Estimates, from a fitted model

# ML-estimated static permittivity; ML-estimated band gap [electronvolts]; ML-estimated Youngs modulus [GPa]; ML-estimated melting temperature [K]; ML-estimated atomic volume [Å³]
Zn0.1Mg0.9F2, 5.7, 11.07, 131, 1377, 10.83
P2S9Zr2, 10, 2.40, 34.9, 1118, 23.9
Sc0.26In0.74N, 14, 1.89, 167, 1857, 14.35
AgTa0.27Nb0.73O3, 270, 2.78, 164, 1481, 12.22
K0.95Na0.05ZnF3, 9, 7.50, 94, 1128, 13.29
PbSn0.7Ti0.3O3, 330, 3.38, 133, 1443, 13.44
Sr0.4Ba1.6InTaCe0.036O6.054, 27, 4.17, 205, 2273, 14.29
Gd2PdO4, 17, 1.16, 171, 1991, 13.48
MgO6ScSrTa, 23, 4.68, 234, 2441, 11.86
AlGeO4Rb, 6.3, 5.98, 72, 1521, 16.06
Ga2Mg2O10WZn2, 15, 3.76, 181, 1609, 10.63
Cmcm BaNaVS4, 12, 1.86, 29.9, 1127, 25.6
Ni3P2S8, 7.9, 1.72, 51, 1051, 19.55
Ba2MgS7Si2, 9, 4.03, 48.1, 1395, 25.2
C2 Sc0.75Al0.25BiO3, 46, 3.38, 123, 1506, 13.53
Nb3O12Sr3Y, 35, 4.20, 167, 1855, 13.47